# Machine-learning estimates for possibly hypothetical materials (not first-principles results)

Crystal & Symmetry & Functional & Modulus of elasticity in shear [GPa] \\
\hline
Tm$_{2}$Zn$_{3}$Fe$_{24}$Ge$_{4}$Rh$_{17}$ & P4/mmm & ML-r²SCAN & 71 \\
TaBe3Al3SiPd4 & R3 & ML-r²SCAN & 68 \\
Ba$_{3}$CuTa$_{2}$O$_{9}$ & P3 & ML-r²SCAN & 63 \\
Rh$_{4}$GaNb$_{3}$ & Pm & ML-r²SCAN & 71 \\